A fitted model's guesses for possibly hypothetical materials (not first-principles results).

We ran ML-DFT-HSE06 on UHg3TePbCl6 in P21/c and found that its predicted electronic band gap is 1.87 eV. When Rb2LiScCl6 in Fm-3m is calculated with ML-DFT-HSE06, the predicted electronic band gap is 5.34 eV. We ran ML-GW (G0W0@HSE06) on Tb2Sc3S7 in C2/m, monoclinic (remark: 4f levels left out) and found that its predicted electronic band gap is 0.76 eV. We ran ML-DFT-HSE06 on Rb4Ho3BiS8 in R-3m (remark: 4f levels left out) and found that its predicted electronic band gap is 3.17 eV.